Values estimated by a neural network for known or invented materials (not first-principles results)

Within ML-r²SCAN, Y5Rh4Ni (P4/mmm) is found to have a 700–1350 nm absorption cross section per volume of a sphere in water in the small-particle limit of 6.10 μm²/μm³. NiPdPtCu (I-4m2) was studied in ML-r²SCAN, where its 700–1350 nm absorption cross section per volume of a sphere in water in the small-particle limit equals 3.53 μm²/μm³. CaPdSe₃Sr (Cmcm, No. 63) was studied in ML-r2SCAN+rVV10, where its 700–1350 nm absorption cross section per volume of a sphere in water in the small-particle limit equals 8.13 μm²/μm³. Mg₃Pd₂Sr₃ (Cmcm, No. 63) was studied in ML-r²SCAN, where its 700–1350 nm absorption cross section per volume of a sphere in water in the small-particle limit equals 5.40 μm²/μm³. As₂Hf₃Si (Immm, No. 71) was studied in ML-r²SCAN, where its 700–1350 nm absorption cross section per volume of a sphere in water in the small-particle limit equals 10.5 μm²/μm³. CGa₂Nb₆ (I4/mmm, No. 139) was studied in ML-r²SCAN, where its 700–1350 nm absorption cross section per volume of a sphere in water in the small-particle limit equals 4.16 μm²/μm³. Within ML-r²SCAN, Ca4Ni3Au16 (R3c) is found to have a 700–1350 nm absorption cross section per volume of a sphere in water in the small-particle limit of 4.83 μm²/μm³. Within ML-r²SCAN, Au₁₈Bi₇Pd₄₂Zr (P4₂/mnm, No. 136) is found to have a 700–1350 nm absorption cross section per volume of a sphere in water in the small-particle limit of 3.94 μm²/μm³. Within ML-r²SCAN, Ca4Mg4AlSn3Au12 (P312) is found to have a 700–1350 nm absorption cross section per volume of a sphere in water in the small-particle limit of 4.28 μm²/μm³. Al6FePt5 (C222) was studied in ML-r²SCAN, where its 700–1350 nm absorption cross section per volume of a sphere in water in the small-particle limit equals 5.92 μm²/μm³. Within ML-r²SCAN, Au₆RhRu₃Sc₉Ti₃ (P4̄m2, No. 115) is found to have a 700–1350 nm absorption cross section per volume of a sphere in water in the small-particle limit of 5.24 μm²/μm³. MnTe₇Y₂ (Cmmm, No. 65) was studied in ML-r2SCAN+rVV10, where its 700–1350 nm absorption cross section per volume of a sphere in water in the small-particle limit equals 6.06 μm²/μm³. BiCoFeRh₄Sb (Fm3̄m, No. 225) was studied in ML-r²SCAN, where its 700–1350 nm absorption cross section per volume of a sphere in water in the small-particle limit equals 4.17 μm²/μm³. Within ML-r²SCAN, BaGa₂PdZr (I4̄m2, No. 119) is found to have a 700–1350 nm absorption cross section per volume of a sphere in water in the small-particle limit of 6.14 μm²/μm³. Ni₅TeTl (P4/mmm, No. 123) was studied in ML-r²SCAN, where its 700–1350 nm absorption cross section per volume of a sphere in water in the small-particle limit equals 3.95 μm²/μm³. Ca2Ni4InAs3 (P-4m2) was studied in ML-r²SCAN, where its 700–1350 nm absorption cross section per volume of a sphere in water in the small-particle limit equals 8.03 μm²/μm³.